None of the values below was calculated or measured; each is a machine-learned estimate of what the named method would yield. Some random noise has been added.

For a pair of adjacent defects in Si3N4 comprising the Se_N substitutional defect and substitutional Pd on the Si site, the binding energy (cost of moving the two defects far apart, all species neutral) expected from estimated HSE06 is 6.56 eV.
The binding energy (separated minus paired, all defects neutral) obtained with estimated HSE06 for the nearest-neighbour configuration of H occupying one O site and substitutional Zn on the Si site in HfSiO4 (I41/amd) is 2.8 eV.
Note on substitutional Ti on the Si site as a nearest neighbour of the Au interstitial in silicon: pair stabilization energy (energy saved by combining two neutral defects into a neutral complex) with estimated HSE06 is 2.91 eV.
For a system consisting of the S-on-Ge substitution next to H at a site normally held by Si in SiGe (F-43m) (remark: all defects neutral), the estimated HSE06 pair binding energy is 3.12 eV.
The pair binding energy for O substituting for Ge immediately neighbouring a single Cr interstitial in SiGe, ordered as zinc blende (the real alloy is random) (remark: all defects neutral), according to estimated HSE06, is 2.0 eV.
With exchange and correlation described by estimated HSE06, the binding energy (neutral pair relative to its separate neutral parts, positive if bound) for the first-neighbour pair formed by a single O interstitial and Te on the O sublattice in La2O3 is -0.3 eV.
With estimated HSE06, the defect-pair binding energy for substitutional Pd paired with substitutional Re at nearest-neighbour distance in Ge (remark: all defects neutral) is about 0.6 eV.
Modelling an interstitial F atom with Se substituting for S as its nearest neighbour in zinc-blende ZnS (remark: all defects neutral) with estimated HSE06, one finds that the pair binding energy is about 0.63 eV.
Method: estimated r2SCAN; property: interface segregation energy; structure: an interstitial B atom at the interface of Si(110) with an overlayer of NbIr (remark: an idealized interface); value: -3.0 eV.
